Surrogate-model predictions (not first-principles results)

We ran ML-r²SCAN on the (112) F$_{2}$SeZr surface (#119) and found that its ionization potential is 6.29 eV.
When Fm-3m LiCl(100) on R-3 CaSnO3(01-12) is calculated with ML-r2SCAN+rVV10 with HSE06 band edges, the valence offset (film less substrate) is -0.21 eV.
When Ca$_{2}$In$_{5}$Sn (#55) is calculated with ML-r²SCAN, the formation energy is -0.40 eV/atom.
We ran ML-HSE06+SOC on the interface of Al$_{0.25}$In$_{0.75}$As with AlSb$_{0.1875}$As$_{0.8125}$ grown on InAs(001) (remark: this method failed a lab check) and found that its hole barrier from the first layer into the second is -0.02 eV.
We ran ML-r²SCAN on Ag$_{3}$Al$_{3}$S$_{4}$Te$_{3}$Zn (#2) and found that its formation energy is -0.67 eV/atom.
When PbTa4O11 (R32) is calculated with ML-r²SCAN, the formation energy is -2.93 eV/atom.
We ran ML-r2SCAN+U and HSE06 on CuO$_{7}$S$_{2}$ (#15) and found that its static dielectric constant is 5.21.
We ran ML-r²SCAN on CdCsGdS$_{3}$ (#174) and found that its estimated band gap is 2.87 eV.
We ran ML-r²SCAN on Ga$_{4}$Ge$_{5}$Mg (#123) and found that its shear modulus is 16.1 GPa.
We ran ML-HSE on GeH$_{64}$Si$_{15}$ (#1) and found that its estimated band gap is 6.43 eV.
When the (010) Na$_{4}$PuSi$_{2}$Te$_{6}$ surface (#5) is calculated with ML-r2SCAN+rVV10, the surface energy is 0.39 J/m2.
We ran ML-RPBE on the (11$\bar{2}$1) surface of NbGe$_{2}$ (niobium digermanide) (#180) and found that its adsorption energy of O by RPBE is -0.83 eV.